ML-r²SCAN gives Li₃Na₃N₂O₈ (space group Pbcn) a hole mass of 10 m_e.

ML-r2SCAN, quasi-harmonic to first order gives Ga₃Ag₃Mo₄O₁₂ (space group R3̄m) a mean linear thermal expansion at 300 K by r2SCAN of 4 10⁻⁶/K.

ML-r2SCAN+rVV10 predicts that SrC₄H₄O₆·H₂O (space group P2₁) has a hole mass of 6 m_e.

ML-r²SCAN predicts that Zn₂Be₂Se₃S (space group C2) has a shear modulus of 43 GPa.